Crystal  Space group  System  Method  Remark  Result
Ni3Pt12Cu  P4/mmm  -  ML-r2SCAN meta-GGA  -  shear modulus 84 GPa
GaS monolayer on an Ag(110) electrode  -  -  ML-r²SCAN+rVV10  -  unrelaxed work of separation 0.50 J/m²
PbZrO3(100) on a tetragonal BaTiO3(110) substrate  -  -  ML-r²SCAN+rVV10  this method failed a lab check  work of separation 0.88 J/m²
RbInSiO4  R-3, no. 148  V_{Si} center, growth conditions most conducive to defect formation  ML-r²SCAN with HSE06 band edges  further charges may be stable  formation energy with Fermi level in mid gap 5.94 eV